Surrogate-model predictions

Within ML-r2SCAN+rVV10, a Na(110) coating on CuAl2-structured Ta2Si(101) (remark: this method has passed no lab check, and failed one on pairs that react) is found to have an interfacial work of separation of 1.2 J/m2.
Within ML-r2SCAN+rVV10, rhombohedral PtTe(0001) covered by hexagonal Mo2GaC(0001) is found to have an interfacial work of separation of 2.5 J/m2.
Within ML-r2SCAN+rVV10, Fd-3m La2Zr2O7(110) on P21/c LaTaO4(100) is found to have an interfacial work of separation of 1.3 J/m2.
Within ML-r2SCAN+rVV10, hcp Os(0001) covered by cubic YPt3(110) is found to have an interfacial work of separation of 4.5 J/m2.
zircon-type GdVO4(110) covered by rhombohedral NdAlO3(0001) was studied in ML-r2SCAN+rVV10, where its interfacial work of separation equals 1.4 J/m2.
I-42d ZnGeP2(100) on I41/a SrMoO4(001) was studied in ML-r2SCAN+rVV10, where its interfacial work of separation equals 0.5 J/m2.
Within ML-r2SCAN+rVV10, hexagonal CdS(11-20) covered by monoclinic Pt5Se4(001) (remark: this method failed a lab check: work of separation) is found to have an interfacial work of separation of 0.5 J/m2.
Within ML-r2SCAN+rVV10, La(111) on B-ended ScB2(0001) (aluminium diboride structure) (remark: this method has passed no lab check, and failed one on pairs that react) is found to have an interfacial work of separation of 4.6 J/m2.
rhombohedral InF3(01-12) covered by β-K2SO4(100) was studied in ML-r2SCAN+rVV10, where its interfacial work of separation equals 0.6 J/m2.
Within ML-r2SCAN+rVV10, orthorhombic SrCaSn(001) covered by monoclinic In2Ge2O7(010) is found to have an interfacial work of separation of 2.2 J/m2.
cubic ScPt3(100) covered by rhombohedral PdCoO2(01-15) was studied in ML-r2SCAN+rVV10, where its interfacial work of separation equals 3.1 J/m2.
marcasite-type NiSb2(010) covered by trigonal Sb2Te(0001) was studied in ML-r2SCAN+rVV10, where its interfacial work of separation equals 0.5 J/m2.